Sc4InGaSi (space group Immm) | ML-DFT-r2SCAN | incompressibility: 75 GPa
trigonal Hf<sub>8</sub>Zr<sub>4</sub>Si<sub>3</sub>C<sub>9</sub> (space group P31m) | ML-DFT-r2SCAN | incompressibility: 195 GPa
monoclinic CaAuGaO<sub>4</sub> (calcium gold gallium oxide) (space group C2/c), Au<sub>i</sub> defect | ML-DFT-HSE06 (remark: further charges may be stable) | (+/0) donor level above the valence band: 2.21 eV
Na2Ag2PuSe4 (space group C2/m) | ML-DFT-r2SCAN | effective mass of holes: 1.13 m0
Hf3ZrO8 (space group I-42m), interstitial Hf, in the growth that favours it most | ML-r2SCAN with HSE06 band edges (remark: further charges may be stable) | defect formation enthalpy with the Fermi energy at midgap: -0.05 eV
triclinic MgFe<sub>2</sub>AuF<sub>10</sub> (magnesium iron gold fluoride) (space group P-1) | ML-r2SCAN+U | electron effective mass: 14.1 m0
triclinic Rb<sub>4</sub>Ti<sub>2</sub>Cu<sub>6</sub>O<sub>15</sub> (rubidium titanium copper oxide) (space group P-1) | ML-r2SCAN+U | electron effective mass: 5.4 m0
a-SiO<sub>2</sub>–HfO<sub>2</sub>–Al<sub>2</sub>O<sub>3</sub> (70.2 mol% SiO<sub>2</sub>, 23.4 mol% HfO<sub>2</sub>, 6.4 mol% Al<sub>2</sub>O<sub>3</sub>) | ML-r2SCAN+rVV10 (remark: a learned potential made the glass) | volumetric mass density: 3.68 g/cm^3
a-Ga<sub>2</sub>O<sub>3</sub>–SiO<sub>2</sub>–WO<sub>3</sub>–In<sub>2</sub>O<sub>3</sub> (27.5 mol% Ga<sub>2</sub>O<sub>3</sub>, 48.4 mol% SiO<sub>2</sub>, 20.9 mol% WO<sub>3</sub>, 3.3 mol% In<sub>2</sub>O<sub>3</sub>) | ML-DFT-r2SCAN (remark: a learned potential made the glass) | static dielectric constant: 7.02
rhombohedral elemental gallium (space group R-3m), Si in dilute solid solution | ML-r2SCAN+rVV10 | solution energy E<sub>sol</sub> (elemental solute reference): 0.71 eV
monoclinic ZnSi<sub>2</sub>O<sub>5</sub> (space group P2<sub>1</sub>/c) | ML-r2SCAN+rVV10 | predicted energy gap: 4.64 eV
Cmcm AgCuS(010) on P2/c YTaO4(001) | ML-r2SCAN+rVV10 with HSE06 band edges | valence band offset of AgCuS with respect to YTaO<sub>4</sub>: 3.17 eV
orthorhombic CuSnP (copper tin phosphide) (space group Cmcm) | ML-DFT-r2SCAN | incompressibility: 71 GPa
orthorhombic Ca<sub>6</sub>Mg<sub>2</sub>Cu<sub>4</sub>NiPt<sub>2</sub> (space group Amm2) | ML-DFT-r2SCAN | enthalpy of formation: -0.36 eV/atom
Zn(0001)/Ta-ended Ta<sub>2</sub>B(001) (CuAl2 type) | ML-r2SCAN+rVV10 (remark: this method failed a lab check) | interface separation energy: 3.36 J/m^2
Pr3Ni4Ga4 (space group Immm) | ML-DFT-r2SCAN | enthalpy of formation: -0.53 eV/atom
Fm-3m Ag(111) on Fm-3m Fe<sub>3</sub>Si(111) | ML-r2SCAN+rVV10 (remark: this method failed a lab check) | work of separation per unit area: 2.62 J/m^2
cubic intermetallic Mn<sub>3</sub>PdBi (space group Pm-3m) | ML-DFT-r2SCAN | incompressibility: 80 GPa
Ta7V21Bi6Sb2Se4 (space group Cm) | ML-DFT-r2SCAN | incompressibility: 81 GPa
monoclinic Li<sub>5</sub>TaO<sub>5</sub> (lithium tantalum oxide) (space group C2/m), W<sub>Ta</sub> defect | ML-r2SCAN with HSE06 band edges (remark: further charges may be stable) | (+/0) donor level above the valence band: 3.71 eV
Ba14SrIn7Cu7SnS31 (space group P-1) | ML-DFT-r2SCAN | predicted energy gap: 1.42 eV
rhombohedral TlYS<sub>2</sub> (thallium yttrium sulfide) (space group R-3m), V<sub>Tl</sub> defect | ML-r2SCAN+rVV10 with HSE06 band edges (remark: further charges may be stable) | (0/-) acceptor level above the valence band: 0.00 eV
Fm-3m ScS(100) on F-43m InSb(110) | ML-r2SCAN+rVV10 with HSE06 band edges (remark: this method failed a lab check) | n-type Schottky barrier height: -0.08 eV
KNbO<sub>3</sub>/YInO<sub>3</sub> heterostructure, strained to BaHf<sub>0.25</sub>Ti<sub>0.75</sub>O<sub>3</sub> (001) | an ML model of a dielectric-dependent hybrid+SOC (remark: this method failed a lab check) | valence band offset of KNbO<sub>3</sub> with respect to YInO<sub>3</sub>: 0.12 eV
Fm-3m Al(111) on Cmc21 Ge2ON2(100) | ML-r2SCAN+rVV10 (remark: this method failed a lab check) | work of separation per unit area: 3.11 J/m^2
orthorhombic GeAs<sub>2</sub>O<sub>7</sub> (space group Pmc2<sub>1</sub>), (102)-oriented surface | ML-DFT-r2SCAN | ionization potential (IP): 8.47 eV
Os on AlN(000-1) | ML-DFT-r2SCAN | interfacial energy per unit area (γ<sub>int</sub>): 3.48 J/m^2
crystalline Ti<sub>3</sub>Au deposited on a-ZrO<sub>2</sub>, interfacial oxygen 7 nm⁻² | ML-DFT-r2SCAN (remark: a learned potential made the glass) | unrelaxed W<sub>ad</sub>: 3.85 J/m^2
P-6m2 TaN(10-10) on Pmc2<sub>1</sub> AlInN<sub>2</sub>(110) [wurtzite (10-10)] | ML-r2SCAN+rVV10 with HSE06 band edges (remark: this method failed a lab check) | n-type Schottky barrier height: 0.21 eV
Cs2Zr4Ta2Sb9 (space group C2/m), (001) surface | ML-r2SCAN+rVV10 | workfunction: 1.93 eV
I4/mcm W2B(001) on F-43m AlP(111)B, fit 2 | ML-r2SCAN+rVV10 (remark: this method failed a lab check) | work of separation per unit area: 3.82 J/m^2
hexagonal Re₄MnC₃ (space group No. 187), (213̄0) face | ML-DFT-r2SCAN | surface energy γ: 3.55 J/m^2